ML-r²SCAN gives a neutral vacancy on the nitrogen sublattice in UHfN₂ (space group I4₁/amd) a vacancy-induced Δμ_tot of 0.377 Bohr magnetons.

ML-r2SCAN+rVV10 with HSE06 band edges gives a hexagonal V₂AlC(0001) contact to rhombohedral AlF₃(011̄2) (remark: this method failed a lab check) a hole barrier height of 7.72 eV.

ML-r²SCAN predicts that MoCo₂Si₂ (space group P4/mbm) has a density of states at the Fermi energy of 0.477 per eV per atom.

ML-r2SCAN with HSE06 band edges gives Co on Nd's site in RbNdMo2O8 (space group Pbcn) (in the growth that favours it most) (remark: further charges may be stable) a formation energy in the +1 charge state with the Fermi level at the valence band maximum of 0.53 eV.

ML-r2SCAN+rVV10 predicts that Hf₆GeAs₂Te₃ (space group P2₁/m) has a real part of the relative permittivity at 633 nm of 4.0.

ML-r2SCAN shifted to the HSE06 gap gives zirconium tetrabromide (space group R3̄c) an estimated onset energy in excess of the band gap Eg of 0.084 eV.

ML-GGA-PBEsol gives AgMnCo₄Al₂ (space group P4/mmm) a Young's modulus of elasticity of 228 GPa.

ML-r2SCAN+rVV10 predicts that C6H7Cl2Sb (space group P-1) has a crystal binding energy relative to isolated atoms of 4.45 eV per atom.

ML-HSE06 + spin-orbit coupling gives In₀.₂₅Al₀.₇₅Sb/Cd₀.₉₃₇₅Mg₀.₀₆₂₅S₀.₈₇₅Se₀.₁₂₅ on a (001) Zn₀.₁₂₅Cd₀.₈₇₅Se substrate an estimated energy gap of Cd₀.₉₃₇₅Mg₀.₀₆₂₅S₀.₈₇₅Se₀.₁₂₅ of 1.94 eV.

ML-r2SCAN+rVV10 gives Ru₁₁MoO₄₈ (space group C2) a μ0M of 0.008 T.

ML-r²SCAN predicts that Na₃CuPa₄O₁₂ (space group R3) has a Young's modulus of elasticity of 100 GPa.

ML-r2SCAN+U shifted to the HSE06 gap gives SrMg₄O₈ (space group R3̄m) a real part of the complex refractive index at 589 nm of 1.66.

ML-r²SCAN predicts that YRhNb₂ (space group Cmcm) has a transverse contraction ratio of 0.356.

ML-r²SCAN gives Sc₅La₁₁O₂₄ (space group P1) a wavenumber of the highest-lying longitudinal polar phonon of 654 cm-1.

ML-r²SCAN gives Mg₂Zn₄Ni₉ (space group P4/mmm) an average volume per atom of 11.8 Å³/atom.

ML-r²SCAN predicts that Dy5Rh2Ga (space group I4/mcm) has a L* value of 78.6.